Surrogate-model predictions

Within ML-estimated r²SCAN+rVV10, Pm-3m TmTl(100) on Fm-3m Cu(100) is found to have a work of separation of 3 J/m².

P21/m TiS3(001) on Fm-3m Xe(110) was studied in ML-estimated r²SCAN+rVV10, where its work of separation equals 0.1 J/m².

Within ML-estimated r²SCAN+rVV10, Fm-3m RbI(100) on P4/nmm LaSF(001) is found to have a work of separation of 0.2 J/m².

P-3m1 TiSe2(0001) on F-43m CdTe(111)B was studied in ML-estimated r²SCAN+rVV10 (remark: this method failed a lab check: work of separation), where its work of separation equals 0.4 J/m².

Ccce AuSn4(110) on P6/mmm TiB2(10-12) was studied in ML-estimated r²SCAN+rVV10, where its work of separation equals 2.5 J/m².

Pnma SrRuO3(010) on P4/mmm FePt(100) was studied in ML-estimated r²SCAN+rVV10, where its work of separation equals 4 J/m².

P6/mmm HfB2(10-11) on R-3m RbSmS2(10-14) was studied in ML-estimated r²SCAN+rVV10 (remark: this method failed a lab check: work of separation), where its work of separation equals 1.3 J/m².

Within ML-estimated r²SCAN+rVV10, P6/mmm NbAu2(10-10) on I4/mmm TiH2(101) is found to have a work of separation of 3.5 J/m².